This document contains no calculations or measurements, only machine-learned estimates of what each named method would give. Some random noise has been added.

ML-estimated hybrid DFT (HSE06) puts the binding energy (positive if they attract) (between neutral defects) for the complex formed by substitutional silver on the silicon site and substitutional oxygen on the silicon site in zinc blende Si0.5Ge0.5 (ordered alloy) at 1.23 eV.
ML-estimated hybrid DFT (HSE06) puts the interstitial detachment energy (cost of moving the added interstitial far from the cluster, all species neutral) for Li at an interstitial site attached to a dopant-vacancy complex of composition AsV in diamond-cubic Ge at 1.8 eV.
Q: What is the ML-estimated hybrid DFT (HSE06) binding energy of the complex (energy cost of separating the pair) for neutral pair from neutral constituents for the Pd-Zr pair (Pd_i–Zr_i) in Ge? A: 1.1 eV.
Here the pair binding energy for neutral defects (energy cost of separating the pair) for Se on Ge's site next to interstitial Zn in diamond-cubic Ge (Fd-3m) is given by ML-estimated hybrid DFT (HSE06) as about 1.7 eV.
Question: For a complex of Sb at the Si position and Pt at the Ge position in zinc blende SiGe (an ordered alloy), what is the binding energy of the complex (positive means attraction) for neutral defects in ML-estimated hybrid DFT (HSE06)? Answer: 1.25 eV.
The ML-estimated hybrid DFT (HSE06) prediction for the trapping energy (energy released when the neutral cluster binds one more neutral interstitial) of the defect in Si made by adding one F atom in an interstitial position to the vacancy-dopant cluster Sb4V is 0.7 eV.
Turning to a Mn–Na defect pair (Mnᵢ–Naᵢ) in diamond-cubic germanium (#227), the ML-estimated hybrid DFT (HSE06) binding energy (positive if they attract) (between neutral defects) amounts to 1.2 eV.
Checked the ML-estimated hybrid DFT (HSE06) complex binding energy (isolated defects minus complex) for neutral pair from neutral constituents for the Y-Ti pair (Y_Ge–Tiᵢ) in diamond-cubic germanium and got 1.9 eV.
The ML-estimated hybrid DFT (HSE06) number for the binding energy Eb (energy cost of separating the pair) for neutral defects of a carbon–iron defect pair (Cᵢ–Feᵢ) in zincblende Si₀.₅Ge₀.₅ (alloy in an ordered configuration) is about 1.7 eV.
In this work, the association energy (positive = bound) for neutral pair from neutral constituents for Se on Ge's site next to Ta on Ge's site in diamond-cubic Ge (Fd-3m) at the ML-estimated hybrid DFT (HSE06) level is 1.51 eV.
For the interstitial trapping energy (energy before capture minus energy after, neutral charge states throughout) of an extra Al atom between lattice sites held at the dopant-decorated vacancy PV in diamond cubic elemental silicon, ML-estimated hybrid DFT (HSE06) yields 6.38 eV.
Property: overall binding energy; system: a vacancy decorated with one N and three Sb on adjacent substitutional sites in diamond-cubic Ge (remark: all defects neutral); ML-estimated hybrid DFT (HSE06) value: about 5.8 eV.
For the Fe$_{\mathrm{Si}}$–Co$_{\mathrm{i}}$ pair in zincblende Si$_{0.5}$Ge$_{0.5}$ (an ordered alloy), the pairing energy (neutral defects, > 0 is attractive) expected from ML-estimated hybrid DFT (HSE06) is about 1.8 eV.
This section concerns the In–C complex (In(Si)–C(i)) in Si, whose binding energy (positive = bound) for neutral pair from neutral constituents in ML-estimated hybrid DFT (HSE06) is 1.3 eV.
According to ML-estimated hybrid DFT (HSE06), the binding energy (positive = bound) for neutral pair from neutral constituents for a substitutional Ti atom next to Pd in an interstitial position in diamond cubic Si (No. 227) equals 2.4 eV.
The pair binding energy (neutral pair from neutral constituents, positive = bound) obtained with ML-estimated hybrid DFT (HSE06) for an O–S defect pair (O_Si–S_i) in diamond cubic silicon is 3.3 eV.
What does ML-estimated hybrid DFT (HSE06) give for the binding energy (positive if they attract) (between neutral defects) of the zirconium–palladium complex (Zr_i–Pd_Si) in silicon? 2.0 eV.
